Estimates, from a fitted model

# ML-estimated electrical resistivity [μΩ cm]
Ni7Ir3 is 14
tetragonal Zn1.5Pt0.5 (P4/mmm) is 12
orthorhombic MoFe2Al4 (Immm) is 90
TbAs3 is 130
Fe2.98Co0.02O is 110
AuCu4Y is 29
GdRh3Si is 110
Zr4Cu2O is 150
LuPd6Ge6 is 69
Mg2PrNi2C is 61
orthorhombic AlPd5 (Cmmm) is 14
CePtIn2.68Zn1.32 is 34
Al8Ir2Se is 140
hexagonal Hf0.98Sc0.02 (P63/mmc) is 38
hexagonal La5CrP3 (P63/mcm) is 280
monoclinic Ti5MoC6 (C2/m) is 51
tetragonal LaFePS (P4/nmm) is 330
hexagonal LaIr6GaGe5 (P6/mmm) is 110
EuFePF is 696
tetragonal Mn4SiSb2 (I4/mcm) is 340
Ru2InC is 43
orthorhombic WPd (Pnma) is 22
orthorhombic CeGe2Pd4 (Pnma) is 100
CaCrGa is 110
TaSe4 is 120
tetragonal PdPbEr (I4/mmm) is 67
Os0.95Ru0.05 is 9